Please note that all values here are machine-learned estimates of the indicated method's results, not actual calculations or measurements. Some random noise has been added.

The table lists the ML-estimated HSE06 binding energy (positive if they attract) (between neutral defects) for Ag on Ce's site next to Sb on O's site in fluorite CeO2 as 4.1 eV.
The table lists the ML-estimated HSE06 binding energy (positive if they attract) (between neutral defects) for Cr at a substitutional site complexed with S at a substitutional site in diamond-cubic Ge as 1.66 eV.
Result for the Mn interstitial at the interface between Ca and SiGe (100) (remark: an idealized interface), ML-estimated r2SCAN level, interfacial segregation energy: -0.78 eV.
Here the relaxed adhesion energy (work per area to split the interface, minimized over which surface keeps the impurity) for Mg (0001)/TiN (001) (rock salt structure) with Mn at an areal density of 12.2 nm^-2 between film and substrate (remark: this method has passed no lab check, and failed one on pairs that react) is given by ML-estimated r2SCAN+rVV10 as 2.74 J/m².
At the ML-estimated r2SCAN level, the segregation energy (energy change on moving the dopant from inside the semiconductor to its most stable interface site) for an interstitial H atom in the interfacial region of Pd (fcc)/Si (111) (remark: an idealized interface) is about -0.88 eV.
ML-estimated HSE06 | the Ta_{Ga}–H_{i} pair in zinc-blende GaSb | E_bind for neutral defects (isolated defects minus complex) | 1.70 eV
With the ML-estimated HSE06 functional, the E_bind for neutral defects (positive means attraction) for Li on B's site next to interstitial vanadium in cubic BAs (F-43m) works out to about 3.2 eV.
Method: ML-estimated HSE06; property: full dissociation energy (cost of separating the cluster into a vacancy and individual dopants, all neutral); structure: a vacant site bordered by three S and one N in substitutional positions in germanium (Ge); value: about 8.3 eV.
The overall cluster binding energy (all species neutral, positive when more stable than the fully separated parts) for a vacancy whose nearest neighbours include three Sn and one S in diamond cubic Si (Fd-3m), according to ML-estimated HSE06, is about 5.0 eV.
The entry for the (C_S + Cr_i) complex in zinc-blende ZnS (F-43m) records the ML-estimated HSE06 binding energy (positive if they attract) (between neutral defects) as 5.66 eV.
Note that the ML-estimated r2SCAN+rVV10 work of separation after relaxation for a layer of Tl (0001) on a substrate of NbB (111) (CrB structure) with 3.6 N atoms per square nanometre sandwiched between them (remark: this method has passed no lab check, and failed one on pairs that react) is 1.1 J/m².
As for substitutional O adjacent to Ti in an interstitial position in Ge, the binding energy (positive if they attract) (between neutral defects) with ML-estimated HSE06 comes out at 3.2 eV.
The ML-estimated r2SCAN+rVV10 prediction for the relaxed separation energy per unit area of an interface holding an amount of N equivalent to 0.57 ML between In (101) and N-ended TaN (0001) (tungsten carbide structure) (remark: this method has passed no lab check, and failed one on pairs that react) is 1.89 J/m².
The value we adopt for the ML-estimated r2SCAN+rVV10 relaxed work of separation (impurity left on the energetically preferred surface) of the Ni (111)/MgGa2O4 (001) (spinel structure) boundary decorated with Cl at a coverage of 0.61 ML (remark: this method failed a lab check: a work of adhesion's change between two substrates) is about 0.42 J/m².
For the work of separation (relaxed separated slabs minus the joined interface, per unit area, with the impurity on its preferred side) of Cu (111) in contact with B-ended TaB2 (0001) (aluminium diboride structure) across an interface containing a sheet density of 1.1e15 Cr atoms per cm² (remark: not checked against measurements), ML-estimated r2SCAN yields 3.3 J/m².
For Pt (111) bonded to LiCl (110) (rock salt structure) with Mg at a coverage of 1/4 ML in between (remark: not checked against measurements), the relaxed work of separation (cost per unit area of detaching the film, with the impurity on the more favourable face) at the ML-estimated r2SCAN level of theory is about 1.06 J/m².
